Task: estimate the ML-r2SCAN result for monoclinic Sm2OSeCl2 (space group C2/c, no. 15).
Answer: mean LO phonon frequency ωLO 33.4 meV